The ML-estimated melting point characteristic of Ni2TiN is 1800 K.